Machine-learning estimates for real and hypothetical materials.

According to ML-r2SCAN+U and HSE06, GeO$_{6}$W$_{2}$ (Pbcn, No. 60) has an electronic dielectric constant of 7.16.
According to ML-r²SCAN, the (100) surface of MgRu2Sn (P4/mmm) has a surface energy γ of 1.83 J/m^2.
At the ML-r²SCAN level, amorphous Si76Sr24 oxynitride with 39% N (remark: a learned potential made the glass) shows an estimated band gap (tail states included) of 3.33 eV.
At the ML-r2SCAN+rVV10 with HSE06 band edges level, Pd(001)/GaN(10−10) (wurtzite type) shows a Schottky barrier height for electrons of 1.79 eV.
According to an ML model of a dielectric-dependent hybrid + SOC, the junction between La$_{x}$Y$_{1-x}$ScO$_{3}$ (x = 0.5) and BaTi$_{x}$Ge$_{1-x}$O$_{3}$ (x = 0.5) grown on K$_{0.5}$Ag$_{0.5}$Ta$_{0.5}$Nb$_{0.5}$O$_{3}$(001) (remark: this method failed a lab check) has a conduction-band edge of BaTi$_{0.5}$Ge$_{0.5}$O$_{3}$ above that of La$_{0.5}$Y$_{0.5}$ScO$_{3}$ of -1.92 eV.
According to ML-r2SCAN+rVV10, BeCs$_{2}$I$_{4}$ (Pnma, No. 62) has a K$_{0}$ of 12.5 GPa.
According to ML-r2SCAN+rVV10, S$_{5}$Sb$_{2}$Te$_{2}$ (P-3m1, No. 164) has an estimated E$_{gap}$ of 0.00 eV.
At the ML-HSE06 level, BeF$_{6}$GdK (P2$_{1}$/m, No. 11) shows an estimated E$_{gap}$ of 9.60 eV.
At the ML-r²SCAN level, AuGe$_{11}$Sc$_{16}$ (P-4, No. 81) shows an estimated E$_{gap}$ of 0.00 eV.
At the ML-r²SCAN level, Ga and Ba on each other's sites in BaRhGa3 (Imma) (charge: 0) shows an energy required to interchange two atoms on nearby lattice sites of 2.96 eV.
At the ML-r²SCAN level, amorphous Ti50Bi28La22 oxide (remark: a learned potential made the glass) shows a static dielectric constant of 28.0.
According to ML-r²SCAN, LaO$_{6}$TiV (P1, No. 1) has a static relative permittivity of 21.9.
At the ML-r²SCAN level, CoFeNiTi (Pmmm, No. 47) shows a plasma frequency ω$_{p}$ of 4.42 eV.
According to ML-r²SCAN, a (10-1)-oriented scandium(III) sulfide surface (C2/m, No. 12) (from the bulk band edges) has an ionization energy of 5.86 eV.
At the ML-r2SCAN+rVV10 level, rhombohedral Ba$_{3}$W$_{2}$O$_{9}$(11-23) covered by hexagonal Nb$_{2}$AlC(0001) (remark: this method failed a lab check) shows an interfacial work of separation of 1.88 J/m^2.
According to ML-r2SCAN+rVV10, a (100)-oriented BeIn$_{2}$S$_{4}$ surface (I-4, No. 82) has an ionization energy of 6.51 eV.
At the ML-HSE06 + SOC level, the junction between InP and GaP grown on InP(110) (remark: this method failed a lab check) shows a conduction-band edge of GaP above that of InP of -0.08 eV.
At the ML-r²SCAN level, GaNZr$_{3}$ (P-3m1, No. 164) shows a bulk resistivity at room temperature of 41.9 μΩ-cm.
According to ML-r2SCAN+rVV10, Ba4Nb6O19 (I23) (temperature: 300) has an isotopically pure average lattice thermal conductivity at 300 K (r2SCAN, BTE) of 2.16 W/m-K.
At the ML-r2SCAN+rVV10 with HSE06 band edges level, InSe monolayer contacted by graphite (remark: this method failed a lab check) shows a Schottky barrier height for electrons of 0.45 eV.
At the ML-r2SCAN+rVV10 level, Ta$_{0.64}$Si$_{0.2}$La$_{0.09}$Ti$_{0.07}$O$_{2.275}$ glass (remark: a learned potential made the glass) shows a Young's modulus (Y) of 83 GPa.
At the ML-r2SCAN+rVV10 level, Al$_{2}$I$_{6}$Zr (R-3, No. 148) shows an electron effective mass m* of 2.28 m_0.
According to ML-r2SCAN+rVV10, In(101) on Ta2Si(112) (CuAl2 structure) (remark: this method failed a lab check) has an interfacial work of separation of 2.37 J/m^2.
According to ML-HSE06, amorphous As11Ga20Se39Te30 (remark: a learned potential made the glass) has an estimated electronic band gap ignoring tail states of 1.62 eV.